TaC (100) (Fm-3m) with a Mo (110) (Im-3m) overlayer by ML-r2SCAN+rVV10 (remark: this method failed a lab check) -> ideal work of separation 3.9 J/m²
I4/mcm TiSb2(112) on P4/mmm FePd(001) by ML-r2SCAN+rVV10 (remark: this method failed a lab check) -> ideal work of separation 2.9 J/m²
P63/mmc MnSb(10-10) on P63/mmc Tl(0001) by ML-r2SCAN+rVV10 (remark: this method failed a lab check) -> ideal work of separation 1.0 J/m²
I-4 Zr3Te(101) on Ibam SiS2(010), fit 2 by ML-r2SCAN+rVV10 (remark: this method failed a lab check) -> ideal work of separation 1.7 J/m²
Cu (100) (Fm-3m) with a CaS (100) (Fm-3m) overlayer, lattice match 4 by ML-r2SCAN+rVV10 (remark: this method failed a lab check) -> ideal work of separation 1.1 J/m²
CoAl (110) (Pm-3m) with an Ag₂MoO₄ (110) (Fd-3m) overlayer by ML-r2SCAN+rVV10 (remark: this method failed a lab check) -> ideal work of separation 2.2 J/m²
P-3m1 PtTe2(0001) on R-3c CaCO3(10-14) by ML-r2SCAN+rVV10 (remark: this method failed a lab check) -> ideal work of separation 0.3 J/m²
Mg₄Ta₂O₉ (0001) (P-3c1) with an In (001) (I4/mmm) overlayer by ML-r2SCAN+rVV10 (remark: this method failed a lab check) -> ideal work of separation 0.6 J/m²
Bi₂Te₃ (0001) (R-3m) with a TiIr₃ (110) (Pm-3m) overlayer by ML-r2SCAN+rVV10 (remark: this method failed a lab check) -> ideal work of separation 2.3 J/m²
Fd-3m Si(110) on R3c Ag3AsS3(11-20) by ML-r2SCAN+rVV10 (remark: this method failed a lab check) -> ideal work of separation 1.5 J/m²
MgCN₂ (01-12) (R-3m) with a NiGe (011) (Pnma) overlayer by ML-r2SCAN+rVV10 (remark: this method failed a lab check) -> ideal work of separation 0.5 J/m²
ZnGa₂O₄ (100) (Fd-3m) with an OsAl₂ (001) (I4/mmm) overlayer by ML-r2SCAN+rVV10 (remark: this method failed a lab check) -> ideal work of separation 3.3 J/m²
AlSb (110) (F-43m) with a CoB (001) (Pnma) overlayer by ML-r2SCAN+rVV10 (remark: this method failed a lab check) -> ideal work of separation 2.2 J/m²
WC (10-10) (P-6m2) with a Mo₅Si₃ (101) (I4/mcm) overlayer, lattice match 3 by ML-r2SCAN+rVV10 (remark: this method failed a lab check) -> ideal work of separation 4.8 J/m²
La₂O₃ (0001) (P-3m1) with a BaNiF₆ (11-20) (R-3m) overlayer by ML-r2SCAN+rVV10 (remark: this method failed a lab check) -> ideal work of separation 0.8 J/m²
WC (10-11) (P-6m2) with a RuAl (110) (Pm-3m) overlayer by ML-r2SCAN+rVV10 (remark: this method failed a lab check) -> ideal work of separation 4.8 J/m²